# Surrogate-model predictions for materials that may not exist (not first-principles results)

Pr3UO6I3 (space group P63/m)
functional: ML-r²SCAN
highest longitudinal-optic (LO) polar mode frequency: 696 cm^-1

magnesium selenide Mg6Se5 (space group C2/m, monoclinic)
functional: ML-r²SCAN and r²SCAN+rVV10
highest longitudinal-optic (LO) polar mode frequency: 321 cm^-1

copper(II) chloride (space group P-43m, cubic)
functional: ML-PBEsol+U
highest longitudinal-optic (LO) polar mode frequency: 307 cm^-1

AuYBaTe2S (space group Cmcm, orthorhombic)
functional: ML-r²SCAN and r²SCAN+rVV10
highest longitudinal-optic (LO) polar mode frequency: 260 cm^-1

calcium zinc fluoride Ca4Zn3F14 (space group P-62m, hexagonal)
functional: ML-r²SCAN and HSE06
highest longitudinal-optic (LO) polar mode frequency: 524 cm^-1

terbium tungsten oxide Tb5W2O12 (space group C2/m, monoclinic)
functional: ML-r²SCAN and PBEsol+U
highest longitudinal-optic (LO) polar mode frequency: 780 cm^-1

SnBaSiS4 (space group P2_1/m, monoclinic)
functional: ML-r²SCAN+rVV10 and r²SCAN
highest longitudinal-optic (LO) polar mode frequency: 568 cm^-1

CoV2O10B2 (space group P2_1/c, monoclinic)
functional: ML-r²SCAN+U and HSE06
highest longitudinal-optic (LO) polar mode frequency: 1416 cm^-1

NiSb2F8 (space group C2/c)
functional: ML-r²SCAN+U and HSE06
highest longitudinal-optic (LO) polar mode frequency: 612 cm^-1

Bi2S2Se (space group P2_1/m, monoclinic)
functional: ML-r²SCAN+rVV10 and r²SCAN
highest longitudinal-optic (LO) polar mode frequency: 288 cm^-1

calcium magnesium tin telluride Ca10Mg7SnTe18 (space group Pmn2_1, orthorhombic)
functional: ML-r²SCAN+rVV10 and r²SCAN
highest longitudinal-optic (LO) polar mode frequency: 285 cm^-1

manganese niobium fluoride MnNb2F12 (space group P-1, triclinic)
functional: ML-r²SCAN+U+rVV10 and HSE06
highest longitudinal-optic (LO) polar mode frequency: 750 cm^-1